Compound, Space group, System, Method, Ionisation energy [eV]
PtSeO4, C2/c, "(11-1) surface, from the bulk band edges", ML-HSE, 7.85
BaMo₂O₂(Se₂O₇)₂(010) surface, P2₁/c, from the bulk band edges, ML-HSE, 8.00
CsSc₃O₅(101) surface, P2₁/m, from the bulk band edges, ML-HSE, 5.49
ZnSnSb2, I-42d, "(001) surface, from the bulk band edges", ML-r2SCAN+rVV10, 4.60
AgSO₄(001) surface, I4̄, from the bulk band edges, ML-r²SCAN, 7.98
Ge₂TeSe(011̄2) surface, R3̄m, from the bulk band edges, ML-r2SCAN+rVV10, 4.23
Li₄Si₉As₁₀(101̄4) surface, R3m, from the bulk band edges, ML-r2SCAN+rVV10, 4.69
Cu₂Ag₄AsPSe₈(100) surface, I222, from the bulk band edges, ML-r²SCAN, 5.27
MoN2H2, R3m, "(11-20) surface, from the bulk band edges", ML-r2SCAN+rVV10, 4.49
Ra₂ScO₃F(112) surface, I4mm, from the bulk band edges, ML-HSE, 4.20
Ce₂O₂Te(001) surface, I4/mmm, from the bulk band edges, ML-r²SCAN, 4.73
CaCr₂O₄(100) surface, Pnma, from the bulk band edges, ML-r2SCAN+U, 3.82